Estimated by a model fitted to DFT

- film of hexagonal MoP(101̄1) on cubic CaO(100): estimated r2SCAN+rVV10 (remark: this method failed a lab check: work of separation) interface separation energy 1.13 J/m2
- film of face-centered cubic Au(100) on hexagonal Ti(101̄1): estimated r2SCAN+rVV10 interface separation energy 4.26 J/m2
- film of hexagonal CdSe(101̄0) on orthorhombic TlAgTe(001): estimated r2SCAN+rVV10 interface separation energy 0.46 J/m2
- film of orthorhombic SrCaSi(001) on trigonal PtS₂(0001): estimated r2SCAN+rVV10 interface separation energy 1.33 J/m2